{"formula": "Nb2MnIr9", "sg": "P4/mmm", "xc": "ML-r2SCAN", "predicted band gap [eV]": 0.00}
{"formula": "C14H18Mn", "sg": "P-1, no. 2", "xc": "ML-r2SCAN+rVV10", "predicted band gap [eV]": 2.12}
{"formula": "Al3IrB4", "sg": "P-6m2, no. 187", "xc": "ML-r2SCAN", "predicted band gap [eV]": 0.00}
{"formula": "Sr6Zn2TeSe3O20", "sg": "Cmcm, no. 63", "xc": "ML-r2SCAN", "predicted band gap [eV]": 2.41}
{"formula": "Zr8TiCoGe6", "sg": "I2_12_12_1, no. 24", "xc": "ML-r2SCAN", "predicted band gap [eV]": 0.00}
{"formula": "Zr30Ni3Ag2Sn3Ir2", "sg": "R3m, no. 160", "xc": "ML-r2SCAN", "predicted band gap [eV]": 0.00}
{"formula": "Sr2Ir4InSn3", "sg": "P-4m2", "xc": "ML-r2SCAN", "predicted band gap [eV]": 0.00}
{"formula": "Ag3S2K2", "sg": "C2/m, no. 12", "xc": "ML-r2SCAN+rVV10", "predicted band gap [eV]": 0.00}
{"formula": "Eu2Sn2P3", "sg": "C2/m, no. 12", "xc": "ML-r2SCAN", "predicted band gap [eV]": 0.00}
{"formula": "Mn6Al10In5Fe3", "sg": "P3, no. 143", "xc": "ML-r2SCAN", "predicted band gap [eV]": 0.00}
{"formula": "CoMo7", "sg": "P-6m2", "xc": "ML-r2SCAN", "predicted band gap [eV]": 0.00}
{"formula": "HfSn3", "sg": "C2/m", "xc": "ML-r2SCAN", "predicted band gap [eV]": 0.00}
{"formula": "Dy3Ag6Sn5", "sg": "Immm, no. 71", "xc": "ML-r2SCAN+rVV10", "remark": "4f levels left out", "predicted band gap [eV]": 0.00}
{"formula": "Y6Au5Zn", "sg": "Cmmm, no. 65", "xc": "ML-r2SCAN", "predicted band gap [eV]": 0.00}
{"formula": "BaAg3Cd2", "sg": "Cmmm", "xc": "ML-r2SCAN", "predicted band gap [eV]": 0.00}
{"formula": "Zr4Ti4C5", "sg": "I4, no. 79", "xc": "ML-r2SCAN", "predicted band gap [eV]": 0.00}
{"formula": "LaHf3Rh8Ge8", "sg": "Imm2", "xc": "ML-r2SCAN", "predicted band gap [eV]": 0.00}
{"formula": "Pb2(C2O4)Cl2", "sg": "C2/m, no. 12", "xc": "ML-r2SCAN", "predicted band gap [eV]": 3.42}
{"formula": "HfCuCd2", "sg": "Fmm2, no. 42", "xc": "ML-r2SCAN", "predicted band gap [eV]": 0.00}
{"formula": "Hf2MoC", "sg": "R-3m, no. 166", "xc": "ML-r2SCAN", "predicted band gap [eV]": 0.00}
{"formula": "Sc4ZrAu5", "sg": "P4/mmm, no. 123", "xc": "ML-r2SCAN", "predicted band gap [eV]": 0.00}
{"formula": "Eu3O", "sg": "Cmme", "xc": "ML-r2SCAN+rVV10", "predicted band gap [eV]": 0.00}
{"formula": "Sc5Nb3Cd2Co6", "sg": "Pmmn, no. 59", "xc": "ML-r2SCAN", "predicted band gap [eV]": 0.00}
{"formula": "Mo19Si5B16", "sg": "C2/m, no. 12", "xc": "ML-r2SCAN", "predicted band gap [eV]": 0.00}